Surrogate-model predictions

When a film of LaRu$_2$(111) on BaCu$_2$S$_2$(001) is calculated with ML-predicted r²SCAN+rVV10 (remark: this method failed a lab check: work of separation), the W$_{sep}$ is 2.71 J/m^2. When Fm-3m Co2FeAl(111) on R-3m Bi2Te3(0001) is calculated with ML-predicted r²SCAN+rVV10 (remark: this method failed a lab check: work of separation), the W$_{sep}$ is 2.03 J/m^2. We ran ML-predicted r²SCAN+rVV10 on a film of SmSI(0001) on MoO$_3$(100) and found that its W$_{sep}$ is 0.11 J/m^2. We ran ML-predicted r²SCAN+rVV10 on a film of ScAl$_3$(110) on MgSiAs$_2$(101) (remark: this method failed a lab check: work of separation) and found that its W$_{sep}$ is 1.86 J/m^2. When a film of BaMgF$_4$(010) on Cu$_2$S(101) is calculated with ML-predicted r²SCAN+rVV10, the W$_{sep}$ is 0.37 J/m^2. When a film of TbMg(111) on CdAs$_2$(100) is calculated with ML-predicted r²SCAN+rVV10 (remark: this method failed a lab check: work of separation), the W$_{sep}$ is 2.55 J/m^2. When a film of LaSe(100) on ThRh$_3$(111) is calculated with ML-predicted r²SCAN+rVV10, the W$_{sep}$ is 2.19 J/m^2. We ran ML-predicted r²SCAN+rVV10 on a film of Ge(100) on RbGeI$_3$(110) and found that its W$_{sep}$ is 0.56 J/m^2.